SiC(11−20) (4H structure) covered by Ir(001) by ML-r2SCAN+rVV10 (remark: this method failed a lab check) -> work of separation 4.23 J m-2
As2Ca2NNi2 in No. 12 by ML-r²SCAN -> bare plasma frequency ωpl 3.10 eV
intermetallic RhMnZr in No. 216, (100) face by ML-r²SCAN -> E_ads(H) from r2SCAN -0.70 eV
C14H16CuN2O6 in No. 14 by ML-r2SCAN+rVV10 -> bulk modulus K 19.1 GPa
amorphous Sb87Ta13 oxide by ML-r²SCAN (remark: a learned potential made the glass) -> energy of formation per atom -1.89 eV/atom
YP(100) [Fm-3m]/W(100) [Pm-3n] by ML-r2SCAN+rVV10 (remark: this method failed a lab check) -> work of separation 2.74 J m-2
Ca2GaAlO5 (calcium gallium aluminum oxide) in No. 46, (010) face by ML-r²SCAN -> ionization potential (IP) 6.28 eV
RbCaF3(100) [Pm-3m]/GeS(001) [Pnma] by ML-r2SCAN+rVV10 (remark: this method failed a lab check) -> work of separation 0.28 J m-2